Surrogate-model predictions

CaF2 (Fm-3m), one Sr atom in place of a host Ca atom paired with the As-on-Ca substitution at nearest-neighbour distance by surrogate HSE06 (remark: shallow levels aren't counted) → transition level above valence band (+1/-1) 5.59 eV
β-Ga2O3 (C2/m), C_O-Fe_Ga pair by ML-HSE06 (remark: shallow levels aren't counted) → energy of the 0/-1 transition above the valence band top 3.59 eV
silicon, complex of Cr on the Si site and an O interstitial by ML-estimated HSE06 → charge-neutral pair binding energy 0.37 eV
α-quartz SiO2, C at an interstitial site next to the Cr interstitial by surrogate HSE06 (remark: shallow levels aren't counted) → depth of the +2/+1 level below the CBM 5.82 eV
monoclinic HfO2, Zr_Hf-Co_i pair by estimated HSE06 → binding energy (positive if they attract) (Fermi level at the conduction band's bottom) 0.15 eV
anatase TiO2, nearest-neighbor pair of a C atom at an interstitial site and Nb on the Ti site by ML-HSE06 (remark: shallow levels aren't counted) → transition level above valence band (+5/+3) 2.83 eV
rutile GeO2, Mg_Ge-H_i pair by ML-HSE06 → binding energy with the Fermi level at mid-gap 1.28 eV
rutile SnO2, Ni at an interstitial site adjacent to Be at a site normally held by Sn by ML-estimated HSE06 (remark: shallow levels aren't counted) → (+2/+1) level measured from the valence band maximum 0.49 eV
NiSi2, I(Ni) diffusing via V(Ni), fluorite-type by surrogate r2SCAN → diffusion barrier 3.22 eV
InGaAs2 (P-4m2), diffusing Cd interstitials in charge state +2, ordered zinc-blende by ML-estimated r2SCAN → hopping barrier for long-range diffusion 0.68 eV
In2O3, P_i carrying total charge +3, bixbyite by ML-estimated r2SCAN → migration barrier 1.65 eV
zinc-blende AlAs (F-43m), complex of P in place of one As atom and a Na_i interstitial by ML-predicted HSE06 → binding energy (positive if they attract) (between neutral defects) -0.01 eV
SiC (P63mc), Co(i) in charge state +3, 4H by ML-predicted r2SCAN → hopping barrier for long-range diffusion 3.14 eV
β-Si3N4, nearest-neighbor pair of a Cr interstitial and substitutional Hf on the Si sublattice by ML-predicted HSE06 → binding energy with pair and constituents neutral 0.84 eV
bulk hexagonal BN, Al_B substitutional defect immediately neighbouring substitutional Sr on the B site by ML-HSE06 → fixed-charge binding energy (q = +1) 1.16 eV
wurtzite ZnO (P63mc), extra, interstitial Be atom next to a F_i interstitial by ML-estimated HSE06 → binding energy, neutral complex from neutral partners 3.5 eV
wurtzite AlN, C on the N site paired with Mo in place of one Al atom by estimated HSE06 → binding energy (positive if they attract) (C_N(-1) + Mo_Al(+1) → C_N–Mo_Al(0)) 1.46 eV
wurtzite BeO, Si substituting for O in the first coordination shell of one Te atom in place of a host O atom by ML-HSE06 → binding energy (positive if they attract) (Fermi level at the conduction band's bottom) -0.08 eV
rhombohedral LaAlO3, nearest-neighbor pair of substitutional Ta on the La sublattice and Sn substituting for La by ML-HSE06 → Fermi-level-dependent binding energy at the conduction band's bottom 0.2 eV
HfZrO4 (Pc), La on Hf's site next to Ta on Zr's site, an ordered alloy by ML-estimated HSE06 → association energy for La_Hf(-1) + Ta_Zr(0) → La_Hf–Ta_Zr(-1) 0.15 eV
C (Fd-3m), Se on C's site next to interstitial vanadium (V, which isn't a vacancy) by ML-HSE06 hybrid DFT → binding energy (p-type limit, EF = Ev, positive = bound) -2.81 eV
2H-MoS2, single Cr interstitial adjacent to W on the Mo sublattice by surrogate HSE06 (remark: shallow levels aren't counted) → energy of the +2/+1 transition below the conduction band bottom 0.71 eV
wurtzite GaN, Fe on the Ga site paired with substitutional La on the Ga sublattice by ML-estimated HSE06 → equilibrium binding energy at the valence band's top 0.44 eV
zinc-blende InP (F-43m), Te_P-Ti_In pair by ML-estimated HSE06 (remark: shallow levels aren't counted) → transition level above valence band (+2/+1) 0.52 eV
Al2O3 (R-3c), Ag(Al) diffusing via V(Al) carrying total charge -5, corundum by surrogate r2SCAN → energy barrier for diffusion (excluding formation) 2.33 eV
periclase (MgO), As on the O sublattice paired with a vacant Mg site at nearest-neighbour distance by ML-predicted HSE06 (remark: shallow levels aren't counted) → +4/+3 ionization level above the VBM 0.45 eV
diamond-cubic Ge, nearest-neighbour configuration of one Ag atom in place of a host Ge atom and Be substituting for Ge by surrogate HSE06 → complex binding energy, Ag_Ge(-1) + Be_Ge(-2) → Ag_Ge–Be_Ge(-3) -0.14 eV
tetragonal SrTiO3, V_Sr defect with Mn at a site normally held by Sr as its nearest neighbour by ML-predicted HSE06 → binding energy (positive if they attract) (Mn_Sr(-1) + v_Sr(-2) → Mn_Sr–v_Sr(-3)) -0.05 eV
monoclinic ZrO2 (P21/c), nearest-neighbor pair of a Sn_Zr substitution and In substituting for Zr by surrogate HSE06 → pair binding energy for a Fermi level at the conduction band's bottom -0.18 eV
cuprite Cu2O, nearest-neighbor pair of interstitial C and a Ge atom occupying a Cu site by ML-estimated HSE06 → binding energy of the complex formed via Ge_Cu(0) + C_i(-1) → Ge_Cu–C_i(-1) 1.59 eV
bixbyite Sc2O3, vacancy-assisted Te on O sites (with V_O) in charge state +2 by ML-estimated r2SCAN → long-range migration barrier 2.47 eV